Machine-learning estimates, not calculations

We ran ML-estimated r2SCAN+rVV10 on P-6m2 WC(10-10) on Fm-3m PbS(100) (remark: this method failed a lab check: work of separation) and found that its work of separation per unit area is 1.5 J/m2.
When Fm-3m Th(111) on F-43m YNiBi(110) is calculated with ML-estimated r2SCAN+rVV10 (remark: this method failed a lab check: work of separation), the work of separation per unit area is 2.2 J/m2.
We ran ML-estimated r2SCAN+rVV10 on the Pm(0001)/Ta₂AlC(0001) interface and found that its work of separation per unit area is 3.4 J/m2.
When the ruthenium dioxide (101)/thallium indium ditelluride (110) interface is calculated with ML-estimated r2SCAN+rVV10 (remark: this method failed a lab check: work of separation), the work of separation per unit area is 0.9 J/m2.